Learned estimates of DFT results for real and hypothetical materials:

ML-hybrid DFT (HSE06) run on Zn2Sn3O8 [P6_3mc] finished: estimated energy band gap = 3.21 eV
ML-hybrid DFT (HSE06) run on Bi6(C3H8N6)F20·2H2O [P1] finished: estimated energy band gap = 5.12 eV
ML-hybrid DFT (HSE06) run on Cu2MnTiO6 [P1] finished: estimated energy band gap = 2.19 eV
ML-hybrid DFT (HSE06) run on Nd4N2Te3 [Pnma] (remark: 4f levels left out) finished: estimated energy band gap = 1.56 eV
an ML model of an optimally tuned hybrid with spin-orbit coupling run on Ta3V2AsO15 [P2/m] finished: estimated energy band gap = 4.10 eV
ML-G0W0 with spin-orbit coupling run on Sc15N17 [P4/mmm] finished: estimated energy band gap = 0.98 eV
ML-hybrid DFT (HSE06) run on YO(O3) [Pcca] finished: estimated energy band gap = 2.05 eV
ML-hybrid DFT (HSE06) run on Na4Zn9Sb14 [C2/c] finished: estimated energy band gap = 0.80 eV
ML-hybrid DFT (HSE06) run on GdYGeO5 [P2_1/c] finished: estimated energy band gap = 5.48 eV
ML-hybrid DFT (HSE06) run on RuP3 [Pnma] finished: estimated energy band gap = 0.71 eV
ML-hybrid DFT (HSE06) run on K2BaMo2O8 [R3m] finished: estimated energy band gap = 6.01 eV
ML-GW (G0W0@r²SCAN) run on PrVO4 [P21/c] (remark: 4f levels left out) finished: estimated energy band gap = 5.79 eV
ML-hybrid DFT (HSE06) run on KAl2SbO6 [I4/mmm] finished: estimated energy band gap = 4.84 eV
ML-hybrid DFT (HSE06) run on BaCrSnPbF9 [P4/nmm] finished: estimated energy band gap = 4.61 eV
ML-hybrid DFT (HSE06) run on RbGaH3 [P-62m] finished: estimated energy band gap = 4.19 eV
ML-evGW0 run on CaBe2N2 [I4/mcm] finished: estimated energy band gap = 4.35 eV
ML-hybrid DFT (HSE06) run on K2NiOs3O12 [C2] finished: estimated energy band gap = 0.86 eV
ML-hybrid DFT (HSE06) run on Na3AlSb2 [Ibam] finished: estimated energy band gap = 1.32 eV
ML-hybrid DFT (HSE06) run on Cs3ZrF7 [Cm] finished: estimated energy band gap = 7.87 eV
ML-hybrid DFT (HSE06) run on K3NaSn2O6 [P2_1] finished: estimated energy band gap = 3.93 eV
ML-hybrid DFT (HSE06) run on PrInI [P-3m1] (remark: 4f levels left out) finished: estimated energy band gap = 0.00 eV
ML-hybrid DFT (HSE06) run on La2Sc3Mg [Fddd] finished: estimated energy band gap = 0.00 eV
ML-hybrid DFT (HSE06) run on Pt5Sb2 [Cmcm] finished: estimated energy band gap = 0.00 eV
ML-hybrid DFT (HSE06) run on N16H19CrS2 [C2/c] finished: estimated energy band gap = 4.12 eV